formula	space group	system	method	remark	result
a-Ti0.8Hf0.2O2/SiGe	-	-	ML-r2SCAN with hybrid band edges	a learned potential made the glass; this method failed a lab check	electron barrier 0.60 eV
CaBeBCN	P2_1, monoclinic	native Be interstitial	ML-HSE06	further charges may be stable	transition level above valence band (+1/0) 1.62 eV
crystalline MoZrN2 on an a-HfO2 substrate, with 2 interfacial O atoms per nm²	-	-	ML-r²SCAN	a learned potential made the glass; this method failed a lab check	effective work function 4.33 eV
Sr3Ga3AsSi2O14	P321, trigonal	-	ML-r²SCAN	-	mean linear thermal expansion at 300 K 6.6 ppm/K
non-crystalline Si0.54Sr0.42Al0.04O1.56	-	-	ML-r2SCAN+rVV10	a learned potential made the glass	formation energy -3.19 eV/atom
Li17Zr9N17	P3m1	neutral N vacancy, N-rich	ML-r²SCAN	-	formation energy 4.15 eV
Co11Si8	Pnma, orthorhombic	(1 0 0)-oriented surface	an ML model of the study of adsorption in HSE06+D4 (starting from r2SCAN's structures)	-	adsorption energy of HCOO by HSE06+D4 -2.20 eV
CuZn(110) on YF3(010)	-	-	ML-r2SCAN+rVV10	this method failed a lab check	work of separation 0.32 J/m²
non-crystalline Zr0.58Ge0.29Ga0.13O1.935	-	-	ML-r2SCAN+rVV10	a learned potential made the glass	formation energy -2.90 eV/atom
β-AlGaO3/β-Al0.25In0.25Ga1.5O3 heterojunction, coherently strained to (010)-oriented β-In0.25Al1.75O3	-	-	an ML model of a dielectric-dependent hybrid+SOC	this method failed a lab check	hole barrier from the first layer into the second -0.06 eV
Sr2SnSeS3	C2/m, monoclinic	(0 0 1)-oriented surface	ML-r2SCAN+rVV10	-	surface energy 0.45 J/m²
VIn2Re	I-4m2	(001) surface	ML-r2SCAN+rVV10	-	surface energy 0.97 J/m²
PtAu3	P63/mmc	-	ML-r²SCAN	-	bulk modulus 177 GPa
VRuP	F-43m, cubic	native vanadium interstitial, growth conditions giving the lowest defect formation energy	ML-r2SCAN+rVV10 with HSE06 band edges	further charges may be stable	formation energy with Fermi level in mid gap 2.35 eV
Ca5Ga6O14	Cmc2_1, orthorhombic	native O interstitial	ML-HSE06	further charges may be stable	transition level above valence band (+1/0) 1.25 eV
MgZn2Se3	Cc	(22-1) surface	ML-r²SCAN	-	surface energy 0.48 J/m²